Compound & Space group & Case & Method & Remark & Result \\
\hline
Ag4Ni8Co3Zr3Se24 & P-6m2, No. 187 & - & ML-r2SCAN & - & formation energy -0.51 eV per atom \\
Zr2Ra2BaO7 & I4/mmm, No. 139 & - & ML-r2SCAN & - & static dielectric constant 42.0 \\
a-Zr0.96Hf0.04O2 & - & - & ML-r²SCAN+rVV10 & a learned potential made the glass & density 5.69 g/cm³ \\
AgCs2(0001) surface & P-3m1, No. 164 & - & ML-r²SCAN+rVV10 & - & surface energy 0.08 J/m² \\
SiS2 (silicon disulfide) & P2_1/c, No. 14 & missing Si atom (v_Si) & ML-r²SCAN+rVV10 with HSE06 band edges & further charges may be stable & transition level above valence band (0/-1) 2.35 eV \\
P21/m TiS3(001) on P3221 SiO2(10-10) & - & - & ML-r²SCAN+rVV10 with HSE06 band edges & - & valence offset (film less substrate) 3.22 eV \\
Rh3Ni5Fe4Ti12 & P3m1, No. 156 & - & ML-r2SCAN & - & bulk modulus 160 GPa \\
ordered Mg0.5Zn0.5Pt(101) surface & P4/mmm, No. 123 & - & ML-RPBE & - & adsorption energy of S by RPBE -1.12 eV \\
In0.5625Al0.4375As/In0.625Al0.375As0.875Sb0.125, strained to GaAs (001) & - & - & ML-HSE06 + SOC & this method failed a lab check & hole barrier from the first layer into the second -0.31 eV \\
HgCu15LaSr39O64 & C2, No. 5 & - & ML-r²SCAN+U & without LO-TO splitting & highest zone-center phonon frequency 623 cm⁻¹ \\
SnCdLu6O12 & C2/c, No. 15 & - & ML-HSE06 & - & formation energy -3.14 eV per atom \\
GaNd2Si & P2_1/m, No. 11 & - & ML-r2SCAN & - & plasma frequency 2.74 eV \\
GaAs0.875P0.125/MgS on AlAs0.6875P0.3125(001) & - & - & ML-HSE06 + SOC & this method failed a lab check & electron barrier from the first layer into the second 0.40 eV \\
Bi(0001)/GaPO4(01−12) (berlinite structure) stack & - & - & ML-r²SCAN+rVV10 with HSE06 band edges & - & electron barrier 2.19 eV \\
Mn (manganese) & I-43m, No. 217 & Cu in dilute solid solution & ML-r2SCAN & - & heat of solution from its element -0.11 eV \\
a-Hf0.86Zr0.14OxNy (N/(N+O) = 0.5) & - & - & ML-r²SCAN with HSE06's shift & a learned potential made the glass; this method failed a lab check & predicted Tauc gap 3.14 eV \\
a-WO3-PbO-Ta2O5 (36.6 mol% PbO and 7.5 mol% Ta2O5, balance WO3) & - & - & ML-r2SCAN & a learned potential made the glass & static dielectric constant 15.9 \\
Ni5Sr2Ge4 & C2/m, No. 12 & - & ML-r2SCAN & - & plasma frequency 3.23 eV \\
Ba16Nb31VO96 & P1 & - & ML-HSE06 & - & predicted band gap 4.15 eV \\
In2CdZn4Te6S2(100) surface & Ccce, No. 68 & - & an ML model of the study of adsorption in HSE06 (starting from r²SCAN+rVV10's structures) & - & adsorption energy of O by HSE06 1.99 eV \\
Ti10BN11 & Pmmn & - & ML-r2SCAN & without LO-TO splitting & highest zone-center phonon frequency 743 cm⁻¹ \\
Ru3Tb2Ge5 & Ibam, No. 72 & - & ML-PBEsol & 4f levels left out & predicted band gap 0.00 eV \\
Ge(100)/Ca5Si3 interface & - & - & ML-r²SCAN with HSE06 band edges & this method failed a lab check & electron barrier 0.45 eV \\
Ba2SrGe2O7 & I4/mmm & - & ML-HSE06 & - & predicted band gap 3.00 eV \\